Machine-learning estimates, not calculations

With ML-predicted r2SCAN+rVV10, we obtain for Pm-3m MgPd(100) on Fm-3m Ca(100) an interfacial work of separation of 2.51 J/m^2.

With ML-predicted r2SCAN+rVV10, we obtain for BaSnF6 (10-10) with a TaNi2 (001) overlayer (remark: this method failed a lab check: work of separation) an interfacial work of separation of 0.66 J/m^2.

Calculations on P63/mmc Zn(0001) on P63mc AlN(10-10) with ML-predicted r2SCAN+rVV10 (remark: this method failed a lab check: work of separation) yield an interfacial work of separation of 1.45 J/m^2.

With ML-predicted r2SCAN+rVV10, we obtain for Fm-3m TaN(100) on P63/mmc LaSeF(10-12) (remark: this method failed a lab check: work of separation) an interfacial work of separation of 1.14 J/m^2.

Calculations on CoSi (100) with a Ti3AlN (110) overlayer with ML-predicted r2SCAN+rVV10 yield an interfacial work of separation of 4.03 J/m^2.

Calculations on P63/mmc BaNiO3(10-10) on R-3m NaRhO2(0001) with ML-predicted r2SCAN+rVV10 yield an interfacial work of separation of 1.55 J/m^2.

Calculations on the Ce (001)/Sc-terminated ScB2 (0001) interface with ML-predicted r2SCAN+rVV10 (remark: this method has passed no lab check, and failed one on pairs that react) yield an interfacial work of separation of 2.06 J/m^2.

With ML-predicted r2SCAN+rVV10, we obtain for Pm-3m Cu3Au(111) on Pm-3m HoTl(110) an interfacial work of separation of 2.49 J/m^2.